compound	space group	case	theory	remark	result
La5HfTaAl4Sn11(11-23) surface	R-3m	-	an ML model of the study of adsorption in HSE06+D4 (starting from r2SCAN+rVV10's structures)	-	HSE06-D4 E_ad of S -2.34 eV
RbZnSb	P4/nmm	-	ML-r2SCAN, quasi-harmonic to first order	-	mean linear thermal expansion coefficient at 300 K from r2SCAN 23.4 ×10⁻⁶ K⁻¹
Cu (111)/orthorhombic perovskite-type LaGaO3 (010) interface	-	-	ML-r2SCAN+rVV10 with HSE06 band edges	-	Schottky barrier Φ_n 2.94 eV
Sr2Pd3In(10-11) surface	R-3m	-	ML-r2SCAN	-	workfunction 2.50 eV
CuPtO2(001) surface	P2/m	-	an ML model of the study of adsorption in HSE06+D4 (starting from r2SCAN's structures)	-	HSE06-D4 E_ad of H -1.12 eV
CsO2Cl8	I4mm	-	ML-HSE06	-	estimated VBM–CBM gap 1.54 eV
Sr3Zn8Al3(001) surface	Immm	-	ML-r2SCAN	-	surface energy σ 0.81 J/m^2
Mn6C	Pbcm	-	ML-r2SCAN	-	estimated VBM–CBM gap 0.00 eV
Si2SeS3	Cm	Al on Si's site	ML-r2SCAN+rVV10 with HSE06 band edges	further charges may be stable	trap level E_t − E_v (0/-) 1.08 eV
BaPd2Cu3	P6/mmm	copper–palladium anti-site defect pair, charge: 0	ML-r2SCAN	-	ΔE for site exchange of a nearby atom pair 0.17 eV
glassy 48.1Al2O3·43SiO2·8.9TiO2	-	-	an ML model of a learned potential	-	ρ 2.70 g cm⁻³
K2TlInI4	P2/m	-	ML-r2SCAN+rVV10	-	formation energy per atom -1.13 eV/atom
KZnAsTe3	P63/m	temperature: 300	ML-r2SCAN+rVV10	-	directionally averaged lattice thermal conductivity κ_l at 300 K for a monoisotopic composition (Peierls–Boltzmann equation, r2SCAN) 0.47 W m⁻¹ K⁻¹
monoclinic Nb2Se (001) on an orthorhombic As2O5 (100) substrate	-	-	ML-r2SCAN+rVV10 with HSE06 band edges	this method failed a lab check	Schottky barrier Φ_n 0.07 eV
P4/nmm BiOI(001) on R-3c LaAlO3(0001), fit 2	-	-	ML-r2SCAN+rVV10 with HSE06 band edges	-	ΔE_v (BiOI relative to LaAlO3) 0.22 eV
NaNi2CaBi2	P-3m1	-	ML-r2SCAN+rVV10	-	shear modulus G 23.8 GPa
cubic CoAl (100) on an orthorhombic Ca2Sn (001) substrate	-	-	ML-r2SCAN+rVV10 with HSE06 band edges	this method failed a lab check	Schottky barrier Φ_n 0.50 eV
In0.875Ga0.125As/Ga0.5Al0.5As on InP(001)	-	-	ML-HSE06+SOC	this method failed a lab check	ΔE_v (In0.875Ga0.125As relative to Ga0.5Al0.5As) 0.21 eV
amorphous ZrO2–Ba3Rh interface	-	-	ML-r2SCAN	a learned potential made the glass; this method failed a lab check	effective work function (EWF) 3.53 eV
ScNi2Ge2	I4/mmm	Ni and Ge on each other's sites, charge: 0	ML-r2SCAN	-	ΔE for site exchange of a nearby atom pair 1.76 eV
Rb2Te3	Cmc2_1	V_Te	ML-HSE06	further charges may be stable	trap level E_t − E_v (+/0) 0.42 eV
amorphous ZrO2–MgSi interface	-	-	ML-r2SCAN	a learned potential made the glass	W_sep (unrelaxed) 2.38 J/m^2
amorphous HfO2–W3Ti interface, with 4.5 O/nm² at the interface	-	-	ML-r2SCAN	a learned potential made the glass; this method failed a lab check	effective work function (EWF) 4.02 eV
Bi8Cr7IrO24	Fdd2	-	ML-r2SCAN+U	-	estimated VBM–CBM gap 0.63 eV
Cu3Au (111)/olivine-type BeAl2O4 (101) interface	-	-	ML-r2SCAN+rVV10 with HSE06 band edges	-	Schottky barrier Φ_n 4.81 eV
InxAl1−xAs (x = 0.6875)/ZnTe heterojunction, (110) orientation, at the in-plane lattice constant of In0.75Al0.25P0.9375Sb0.0625	-	-	ML-HSE06+SOC	this method failed a lab check	ΔE_c (ZnTe relative to In0.6875Al0.3125As) 0.90 eV
PbZrO3/KxNa1−xSbO3 (x = 0.5) heterojunction, (001) orientation, at the in-plane lattice constant of SrTiO3	-	-	an ML model of a dielectric-dependent hybrid+SOC	this method failed a lab check	ΔE_v (PbZrO3 relative to K0.5Na0.5SbO3) 1.57 eV
Al (111)/Sr-terminated orthorhombic perovskite-type SrHfO3 (101) interface	-	-	ML-r2SCAN+rVV10 with HSE06 band edges	-	Schottky barrier Φ_n 1.46 eV
tetragonal AuI (001)/tetragonal InGaAs2 (100) [zincblende (110)] heterostructure	-	-	ML-r2SCAN+rVV10 with HSE06 band edges	-	ΔE_v (AuI relative to InGaAs2) -0.37 eV
Rb3KAg2Sb2	C2	K on Rb's site, in the growth that favours it most	ML-r2SCAN+rVV10 with HSE06 band edges	further charges may be stable	defect formation energy with E_F halfway between the VBM and CBM 0.04 eV
CoMn(VO4)2(10-1) surface	P2_1/m	from the bulk band edges	ML-HSE06	-	ionization energy 8.39 eV
monolayer PtTe2 on ZrSiSe	-	-	ML-r2SCAN+rVV10 with HSE06 band edges	this method failed a lab check	Schottky barrier Φ_n 0.92 eV